Estimated by a model fitted to DFT

- film of YPd3(100) (Pm-3m) on Ru5Si3(100) (Pbam): ML-predicted r²SCAN+rVV10 work of separation 3.52 J/m2